Surrogate-model predictions

At the ML-r2SCAN level, Se on O moving with a neighbouring V_O in charge state +2 in ZrO2 (monoclinic) shows a long-range migration barrier of 2.49 eV.

At the surrogate HSE06 level, migration of interstitial C in HfSiO4 [I41/amd] (zircon-type, charge +2) shows a migration barrier of 2.05 eV.

According to ML-HSE06, interstitial Mo carrying total charge +1 in θ-Al2O3 has a migration enthalpy of 0.58 eV.

According to ML-r2SCAN, C-site Mn with an adjacent C vacancy, q = -1 in SiC [F-43m] (3C) has a migration enthalpy of 4.79 eV.

At the ML-estimated r2SCAN level, Cu on the Si site paired with a Si vacancy in NiSi2 (fluorite-type) shows a migration energy of 1.66 eV.

According to estimated r2SCAN, the Mg interstitial in the 0 charge state in Ge [Fd-3m] (diamond-cubic) has a migration barrier of 1.12 eV.

At the surrogate r2SCAN level, the +2 state of mobile interstitial Ca in HfZrO4 [Pc] (ordered ferroelectric) shows a hopping barrier for long-range diffusion of 2.2 eV.

According to ML-predicted r2SCAN, substitutional P on the O sublattice diffusing with a O vacancy [0] in wurtzite BeO has a hopping barrier for long-range diffusion of 4.04 eV.

According to surrogate r2SCAN, Br_int in the -1 charge state in GeO2 (rutile) has a hopping barrier for long-range diffusion of 0.46 eV.

According to surrogate HSE06, the 0 state of Pd on the C site paired with a C vacancy in C [Fd-3m] (diamond-cubic) has a long-range migration barrier of 8.53 eV.

According to ML-estimated r2SCAN, the -6 state of Be_Hf with a neighbouring V_Hf in polar orthorhombic HfO2 has a hopping barrier for long-range diffusion of 1.83 eV.

According to estimated r2SCAN, As_O–V_O pair [-1] in α-quartz SiO2 has a hopping barrier for long-range diffusion of 4.6 eV.

At the ML-estimated HSE06 level, Na migration by the vacancy mechanism in YOF [R-3m] (rhombohedral, on Y's site, paired with a vacancy of Y, charge -5) shows an activation energy for migration of 2.51 eV.

According to ML-predicted r2SCAN, C atom at an interstitial site [-2] in GaP (zinc-blende) has a hopping barrier for long-range diffusion of 1.12 eV.

At the ML-r2SCAN level, vacancy-mediated Ca diffusion in TiO2 [I41/amd] (anatase, on Ti's site, paired with a vacancy of Ti, charge -6) shows a migration barrier of 2.13 eV.

According to surrogate r2SCAN, interstitial Co with charge -1 in silicon has a migration barrier of 0.32 eV.

At the surrogate r2SCAN level, nickel hopping via vacancies in GaSb [F-43m] (zinc-blende, on Ga's site, paired with a vacancy of Ga, charge 0) shows a rate-limiting migration barrier of 1.48 eV.

According to estimated r2SCAN, Zr on interstitial sites, q = +1 in zinc-blende AlAs has a migration barrier of 2.13 eV.

At the ML-predicted r2SCAN level, Si(i), q = +4 in Cu2O [Pn-3m] (cuprite) shows a migration barrier of 1.39 eV.

At the estimated HSE06 level, S substituting O and migrating via a O vacancy [+2] in bixbyite Y2O3 shows a migration energy of 1.85 eV.

At the ML-estimated r2SCAN level, the -3 state of Nb_In + V_In complex in In2O3 [Ia-3] (bixbyite) shows a diffusion barrier of 2.76 eV.

According to ML-predicted r2SCAN, P(i)^+1 in ZnTe [F-43m] (zinc-blende) has a migration barrier of 0.6 eV.

According to ML-estimated r2SCAN, He(i) in Pt (fcc) has a migration enthalpy of 0.55 eV.

According to surrogate r2SCAN, diffusing Pd interstitials with charge +4 in SnO2 (rutile) has a migration barrier of 1.64 eV.